# Approximate values from a learned model for possibly hypothetical materials (not calculations)

orthorhombic InKCl4 [Pnma, orthorhombic] was studied in ML-r²SCAN+rVV10 shifted to the HSE06 gap, where its refractive index n (λ = 589 nm) equals 1.7.
Within ML-r²SCAN shifted to the HSE06 gap, Ba2SrTi2O7 [I4mm] is found to have a refractive index along the c axis at 589 nm of 2.2.
Within ML-r2SCAN, tetragonal Zn2Ag2Ca [I4/mmm, tetragonal] is found to have a volume of 20 Å³ per atom.
orthorhombic VRbS3 [Cmc21, orthorhombic] (absolute temperature 300 K) was studied in ML-r²SCAN+rVV10, where its median mean free path Λ of thermal energy carriers equals 4 nm.
Within ML-r2SCAN, hexagonal Ta4SiN2Bi [P-6m2, hexagonal] is found to have a bandgap calculated with spin–orbit coupling (SOC) of 0.0 eV.
Y6ReSn2 [P-62m] was studied in ML-r2SCAN, where its spin polarization at the Fermi level equals 14 %.
monoclinic Rh3PtRu2Al3Mn3 [Cm, monoclinic] was studied in ML-r2SCAN, where its minimum unscreened plasma energy over polarizations equals 2.5 eV.
Within ML-r2SCAN, orthorhombic W4CaSr3O16 [Pna21, orthorhombic] is found to have a theoretical minimum κ_L of 0.9 W m⁻¹ K⁻¹.
Within ML-r2SCAN, Sc2AlCu6 [C2/m] is found to have a ρλ along the most favorable axis of 12 ×10⁻¹⁶ Ω m².
Ti2Cr2Ta [I4/mmm] was studied in ML-r2SCAN, where its unscreened Drude plasma frequency ħω_p equals 4.3 eV.
Within ML-r²SCAN+rVV10 shifted to the HSE06 gap, monoclinic C13H13NOS [Pc, monoclinic] is found to have a refractive index n (λ = 589 nm) of 1.9.
orthorhombic Ag8NaH9F18 [P21212, orthorhombic] was studied in ML-r2SCAN, where its estimated band-gap deformation potential dE_g/d ln V equals 1.1 eV.